Estimates, from a fitted model

For each compound: ML-estimated fundamental gap [electron-volts]; ML-estimated bulk modulus [GPa]; ML-estimated thermal conductivity [W/(m K)]; ML-estimated hardness [GPa]
Co0.0192Cu1.9008O0.99Li0.09 | 2.36 110 2.83 2.55
K0.3Li0.7VO3 | 2.84 34 2.01 3.13
Ta1.9Sb0.1TiO7 | 3.25 160 2.50 8.3
Mg0.26Mn0.74GeN2 | 2.73 160 8.8 11.3
Al0.89Y0.11N | 4.99 180 5.9 16.8
Cs2S8Sn3Zn | 2.77 22 0.75 1.56
Ga0.79Sb1.21Se0.15 | 0.63 49 2.64 3.52
BiBr6Cs2Na | 2.63 17 0.309 0.60